an ML model of a learned potential predicts that a-Ga$_{0.9}$Sc$_{0.06}$Sr$_{0.04}$O$_{0.97}$N$_{0.34}$ has a mass density of 4.36 g/cm^3.